Machine-learning estimates for real and hypothetical materials (not first-principles results).

We ran ML-r²SCAN on non-crystalline Si$_{0.9}$Ti$_{0.1}$O$_{1.172}$N$_{0.552}$ (remark: a learned potential made the glass) and found that its formation energy is -2.24 eV/atom.
When YCaPd$_{2}$Ge$_{4}$ [Amm2] is calculated with ML-r²SCAN, the Drude plasma energy ħΩ_p is 4.84 eV.
When a neutral vacancy on the As sublattice in AsS$_{3}$ [P2$_{1}$/m] (As-rich conditions) is calculated with ML-r²SCAN+rVV10, the defect formation enthalpy ΔH$_{f}$ is 1.14 eV.
When SnTe2 [P-3m1] is calculated with ML-r²SCAN+rVV10, the orientation-averaged linear expansion coefficient α(300 K) is 14.4 ×10⁻⁶ K⁻¹.
When a (221) slab of titanium aluminide (TiAl) [Pm$\bar{3}$m] is calculated with ML-r²SCAN, the specific surface energy is 1.84 J m-2.
We ran ML-r²SCAN on Ti$_{2}$NF [R$\bar{3}$m] and found that its ΔH$_{f}$ is -1.97 eV/atom.
We ran ML-r²SCAN+rVV10 on non-crystalline Ge$_{6}$Te$_{54}$Se$_{40}$ (remark: a learned potential made the glass) and found that its formation energy is 0.06 eV/atom.
We ran ML-r²SCAN on amorphous P4As10Se65Te21 (remark: a learned potential made the glass) and found that its static dielectric constant is 15.3.